Estimates for ideal, clean interfaces

Crystal	Method	Work of separation [J/m²]
ScNi₂(111)/TiAl(110) stack	estimated r2SCAN+rVV10	4.01